Cu2HgSnSe3S [Cm, no. 8], neutral S vacancy defect, S-rich chemical potentials | ML-r²SCAN+rVV10 | defect formation energy: 1.6 eV
PaVW4Se12 [P1, no. 1] | ML-r²SCAN+rVV10 | rigidity modulus: 28 GPa
SO2 (sulfur(IV) oxide) [P41212, no. 92], (001) surface plane, from the bulk band edges | ML-r²SCAN | E_vac − E_VBM: 8.0 eV
tetragonal TaRu(101)/orthorhombic SrNb6O16(010) stack | ML-r²SCAN+rVV10 with HSE06 band edges (remark: this method failed a lab check) | Schottky barrier to the conduction band: 0.0 eV
CrRh5Al4 [Cmmm, no. 65] | ML-r²SCAN | bulk elastic modulus: 211 GPa
non-crystalline In0.36Se0.33Ca0.17Ge0.14 | ML-r²SCAN+rVV10 (remark: a learned potential made the glass) | gravimetric density: 5.1 g cm⁻³
ScTlIn6S11 [P-1, no. 2], (010) surface plane, from the bulk band edges | ML-HSE06 | E_vac − E_VBM: 6.7 eV
Ga2SbAs [I-42d] | ML-r²SCAN | direction-averaged phonon thermal conductivity of the isotopically pure crystal at 300 K from the Boltzmann transport equation with r2SCAN: 22 W/(m·K)
In18Ag5Sn5 [R-3, no. 148] | ML-r²SCAN | rigidity modulus: 10 GPa
Pb0.5Ca0.5GeO3/NaSbO3 heterostructure, coherently strained to (001)-oriented GdScO3 | an ML model of a dielectric-dependent hybrid + spin-orbit coupling (remark: this method failed a lab check) | conduction band offset of NaSbO3 with respect to Ca0.5Pb0.5GeO3: -0.2 eV
K4Mn2O7 [C2/m, no. 12] | ML-r²SCAN+U | me*: 9 m_e
non-crystalline Hf0.41Se0.29Sb0.18As0.12 | ML-r²SCAN+rVV10 (remark: a learned potential made the glass) | elastic modulus: 66 GPa